Within ML-r2SCAN meta-GGA, a crystalline HfNbN₂/ZrO₂ gate stack (remark: a learned potential made the glass; this method failed a lab check) is found to have a gate electrode EWF of 3.82 eV.
orthorhombic AlPoI in Pmn2₁ was studied in ML-r2SCAN+rVV10, where its electron effective mass m* equals 0.35 m₀.
tetragonal TaCu₂NdBa₂O₈ in P4/mmm was studied in ML-r2SCAN+U, where its formation energy from the elements equals -2.72 eV atom⁻¹.
ScMo on amorphous HfSiO4 was studied in ML-r2SCAN meta-GGA (remark: a learned potential made the glass), where its work of separation with slabs frozen at the interface geometry equals 2.93 J/m^2.
Within ML-r2SCAN+rVV10, Fm-3m CeO2(110) on P-3m1 SrMg2N2(0001) (remark: this method failed a lab check) is found to have a separation work of 1.51 J/m^2.
two-layer ZrTeSe₄ was studied in ML-r2SCAN+rVV10 (remark: this method failed a lab check), where its interfacial work of separation equals 0.274 J/m^2.
orthorhombic CrMn₂Ti₃MgO₁₁ in P2₁2₁2 was studied in ML-r2SCAN+U, where its electron effective mass m* equals 6.1 m₀.
Within ML-r2SCAN+U, tetragonal FeCo₂F₆ in P4₂/mnm (remark: without LO-TO splitting) is found to have a maximum zone-center phonon frequency (no LO-TO splitting) of 519 cm^-1.
Within ML-HSE06 + spin-orbit coupling, the ZnSe/Hg₀.₃₇₅Zn₀.₆₂₅S₀.₆₈₇₅Se₀.₂₅Te₀.₀₆₂₅ heterojunction, coherently strained to (001)-oriented Ge (remark: this method failed a lab check) is found to have a barrier height for holes going from ZnSe to Hg₀.₃₇₅Zn₀.₆₂₅S₀.₆₈₇₅Se₀.₂₅Te₀.₀₆₂₅ of -0.02 eV.
Within an ML model of a dielectric-dependent hybrid + spin-orbit coupling, the β-AlGaO₃/β-AlₓIn₁₋ₓGaO₃ (x = 0.75) heterojunction, coherently strained to (−201)-oriented β-Al₁.₂₅In₀.₂₅Ga₀.₅O₃ (remark: this method failed a lab check) is found to have a barrier height for electrons going from β-AlGaO₃ to β-Al₀.₇₅In₀.₂₅GaO₃ of -0.33 eV.
Within ML-r2SCAN+rVV10, the (10-1) surface of Ru2GaS in P21 is found to have a surface energy σ of 1.66 J/m^2.
BaVO3F in Pnma was studied in ML-r2SCAN meta-GGA, where its hole effective mass mp* equals 4.1 m₀.
tetragonal CoGa₃(001) on wurtz-stannite Cu₂MgSiS₄(110) was studied in ML-r2SCAN+rVV10 (remark: this method failed a lab check), where its separation work equals 1.02 J/m^2.
amorphous niobium germanium oxynitride (Ge/(Nb+Ge) = 0.33, N/(N+O) = 0.44) was studied in ML-r2SCAN+rVV10 (remark: a learned potential made the glass), where its E-modulus equals 109 GPa.
A neutral Te vacancy defect in tetragonal ZnAg₂GeTe₄ in I-4 (Te-rich) was studied in ML-r2SCAN meta-GGA, where its ΔEf equals 1.74 eV.
Ti₀.₆Zn₀.₄O₁.₆/4H-SiC was studied in ML-r2SCAN with hybrid band edges (remark: a learned potential made the glass; this method failed a lab check), where its conduction-edge offset (barrier for electrons) equals -0.18 eV.
rhombohedral CaSb₂Te₄ in R-3m was studied in ML-HSE06 hybrid DFT, where its estimated band gap Eg equals 0.91 eV.
Within ML-r2SCAN+D3, a-Ga₀.₁₁As₀.₃₈S₀.₅₁ (remark: a learned potential made the glass) is found to have a formation energy E_f of -0.20 eV atom⁻¹.
Within ML-r2SCAN+rVV10, amorphous In₂O₃-MgO-SnO₂-Al₂O₃ (molar ratio 69:15.5:12.1:3.4) (remark: a learned potential made the glass) is found to have a ρ of 6.52 g/cm³.
TiNb4Ir5 in P4/mmm was studied in ML-r2SCAN meta-GGA, where its formation energy from the elements equals -0.65 eV atom⁻¹.
amorphous Sb19As8Te73 was studied in ML-HSE06 hybrid DFT (remark: a learned potential made the glass), where its estimated Eg (without band tails) equals 1.11 eV.
a-SiO₂/a-HfO₂ (oxide layer: 75% Ba + 25% Nd) was studied in ML-r2SCAN meta-GGA (remark: a learned potential made the glass; this method failed a lab check; the HfO2 is largely crystalline), where its ΔVT equals -1.200 V.
Rh on GaP(001) was studied in ML-r2SCAN meta-GGA, where its γ_int equals -0.76 J/m^2.
Within ML-r2SCAN+U, monoclinic V₃As₄O₁₆ in P2₁/c is found to have a bulk elastic modulus of 51.2 GPa.
Within ML-r2SCAN meta-GGA, the (010) surface of K3AsSe2O2 in Pnma is found to have an ionization energy of 4.32 eV.
Within ML-r2SCAN meta-GGA, La2Y3Se2O10F3 in P-1 is found to have an estimated band gap Eg of 4.55 eV.
rhombohedral Ti₂Lu₄Gd₃Ce₃Ca₆O₂₈ in R3 was studied in ML-r2SCAN meta-GGA, where its hole effective mass mp* equals 5.5 m₀.
a-Ti₀.₈₄La₀.₁₆O₁.₉₂ was studied in ML-r2SCAN+rVV10 (remark: a learned potential made the glass), where its ΔEf equals -3.42 eV atom⁻¹.
Within ML-r2SCAN+rVV10 with HSE06 band edges, the 6H SiC(0001)B/cubic Ar(111) heterointerface is found to have a barrier height for holes going from SiC to Ar of 5.35 eV.
a MoSi/Al₂O₃ gate stack was studied in ML-r2SCAN meta-GGA (remark: a learned potential made the glass), where its work of separation with slabs frozen at the interface geometry equals 1.13 J/m^2.
Within ML-r2SCAN+rVV10 with HSE06 band edges, a hexagonal Pd₂Ge(10-10) contact to InSe(0001) (P6₃/mmc) (remark: this method failed a lab check) is found to have an n-type Schottky barrier height of -0.13 eV.
tetragonal Al₂Pd₉Nb in P4/mmm was studied in ML-r2SCAN meta-GGA, where its formation energy from the elements equals -0.59 eV atom⁻¹.